# ML estimates for known or invented materials (not calculations)

When CaSb2O6(10-11) on a CaMg2As2(0001) substrate is calculated with ML-r²SCAN+rVV10 with HSE06 band edges, the valence-band edge of CaSb2O6 above that of CaMg2As2 is -3.87 eV.
When the manganese ruthenium silicide MnRu6Si5 (space group Cmmm) is calculated with ML-r2SCAN, the predicted bandgap energy is 0.00 eV.
We ran ML-HSE06 on (H3O)2PdF6·8H2O (space group P21/c) and found that its predicted bandgap energy is 4.39 eV.
We ran ML-r²SCAN+D4 on Pb2Nd3Tb4C2N2 (space group P-3m1) and found that its modulus of rigidity is 57 GPa.
We ran ML-r2SCAN on LaAlF6 (space group R-3) (temperature: 300) and found that its isotopically pure average lattice thermal conductivity at 300 K (r2SCAN, BTE) is 2.10 W/m·K.
When the (001) surface of BiScS3 (space group Pnma) is calculated with ML-r2SCAN, the IP is 6.19 eV.
We ran ML-r²SCAN+rVV10 on the gadolinium lutetium aluminum oxide GdLu2Al5O12 (space group I-42d) and found that its formation energy from the elements is -3.60 eV/atom.
When amorphous Sr0.49Si0.32Y0.19OxNy (N/(N+O) = 0.32) is calculated with an ML model of a learned potential, the specific mass is 4.14 g/cm3.
When a SrTi0.5Zr0.5O3/NaNbO3 heterostructure, pseudomorphic on PbSnO3(001) is calculated with an ML model of a dielectric-dependent hybrid+SOC (remark: this method failed a lab check), the valence-band edge of SrZr0.5Ti0.5O3 above that of NaNbO3 is -0.42 eV.
When the (101) face of calcium lanthanum sulfide Ca4LaS5 (space group I4/mmm) is calculated with ML-r2SCAN, the work function Φ is 2.53 eV.
We ran ML-r2SCAN on the (10-1) face of strontium praseodymium aluminum oxide SrPr2Al2O7 (space group P21/c) and found that its γ_surf is 1.29 J m⁻².
We ran ML-r2SCAN on the potassium sodium hafnium oxide KNaHfO3 (space group P-421m) and found that its me* is 0.52 m₀.
When CrNaP2S7 (space group C2) is calculated with ML-HSE06, the predicted bandgap energy is 3.11 eV.
When two-layer SrI2 is calculated with ML-r²SCAN+rVV10 (remark: this method failed a lab check), the work of adhesion is 0.180 J m⁻².
We ran ML-r2SCAN on intermetallic HfPd6Au (space group P4/mmm) and found that its free-carrier plasma frequency is 4.45 eV.
We ran ML-r²SCAN+U on Y2NiSiO6 (space group Cmc21) and found that its mh is 6.2 m₀.
When ZrO2 with a crystalline Ru3W metal gate is calculated with ML-r2SCAN (remark: a learned potential made the glass; this method failed a lab check), the metal gate effective work function is 4.28 eV.
When an oxygen monovacancy in Ni2GeO4 (space group P-1) (in the growth that favours it most) is calculated with ML-r²SCAN with HSE06 band edges (remark: further charges may be stable), the E_form (EF at midgap) is 1.59 eV.
We ran ML-r²SCAN+rVV10 on two-layer MoZnTeO6 (remark: this method failed a lab check) and found that its work of adhesion is 0.539 J m⁻².
When a Cd0.25Mg0.75S0.3125Se0.6875/CdSe0.1875S0.8125 heterostructure, pseudomorphic on GaSb(001) is calculated with ML-HSE06+SOC (remark: this method failed a lab check), the valence-band edge of Cd0.25Mg0.75S0.3125Se0.6875 above that of CdS0.8125Se0.1875 is -0.25 eV.
We ran ML-r2SCAN on ZrO2 with an Au3Sn metal gate (remark: a learned potential made the glass) and found that its unrelaxed interfacial separation energy per unit area is 0.56 J m⁻².
We ran ML-r²SCAN+rVV10 on Pnma YScO3(100) on Pnma SrZnO2(101) (remark: this method failed a lab check) and found that its interfacial work of separation is 1.29 J m⁻².
When the scandium iron telluride ScFe4Te7 (space group Pmn21) is calculated with ML-r²SCAN+rVV10, the mh is 2.51 m₀.
When the lithium nitride LiN4 (space group I41/amd) is calculated with ML-PBEsol, the K0 is 32.5 GPa.
We ran ML-r2SCAN on a-SiO2/(Eu,Dy)Ox/a-HfO2 (Eu:Dy = 75:25 in the interlayer) (remark: a learned potential made the glass; this method failed a lab check; the HfO2 is largely crystalline) and found that its ΔVth is -0.407 V.
We ran ML-r²SCAN with HSE06's shift on amorphous Hf87Al13 oxynitride with 50% N (remark: a learned potential made the glass; this method failed a lab check) and found that its predicted Eg (Tauc) is 3.30 eV.
We ran ML-r²SCAN+rVV10 on a learned potential's paths on migration of the indium vacancy in InLa3Sb3As (space group P-43m) (ion charge: 3, path: the easiest) and found that its migration energy barrier is 1.32 eV.
When KNaPuCl6 (space group P-31c) is calculated with ML-r²SCAN+U+rVV10 (remark: without LO-TO splitting), the top zone-centre optical mode is 296 cm^-1.
We ran ML-r²SCAN+rVV10 on HfGeO4(001) with a Ti3InN(111) overlayer (remark: this method failed a lab check) and found that its interfacial work of separation is 2.94 J m⁻².
When In2Te3IrPb (space group Fm-3m) is calculated with ML-r²SCAN+rVV10, the K0 is 67 GPa.
When a BiScO3/KNbO3 heterostructure, pseudomorphic on Ba0.5Sr0.5Sn0.25Ge0.75O3(001) is calculated with an ML model of a dielectric-dependent hybrid+SOC (remark: this method failed a lab check), the valence-band edge of BiScO3 above that of KNbO3 is 0.86 eV.
We ran ML-r2SCAN on Sc3Pt on amorphous HfSiO4 (remark: a learned potential made the glass) and found that its unrelaxed interfacial separation energy per unit area is 3.04 J m⁻².